Calculated results with some random noise added

crystal, symmetry, case, method, result
Ga2O3, C2/m, "interstitial P diffusion, β-phase, charge +3", approximate r2SCAN, diffusion barrier (along [0 1 0]) 2.1 eV
monoclinic HfO2, -, single Y atom replacing Hf in the first coordination shell of interstitial Cu, approximate HSE06, reaction energy gain for Y_Hf(-1) + Cu_i(+2) → Y_Hf–Cu_i(+1) 0.88 eV